These calculated values have been blurred a little, so none is exact

At the approximate HSE06 hybrid DFT level, Sn on Hf's site next to a vacancy of O in monoclinic HfO2 (P21/c) shows a binding energy (positive if they attract) (Fermi level at the host's own trapped hole's level) of 0.67 eV. At the approximate HSE06 hybrid DFT level, the C-Au pair (C_i–Au_Si) in Si-I (remark: Au_Si–C_i(-1) can rearrange into a lower defect; Au_Si–C_i can rearrange into a lower defect) shows a binding energy (positive if they attract) (Au_Si(-1) + C_i(0) → Au_Si–C_i(-1)) of 1.5 eV.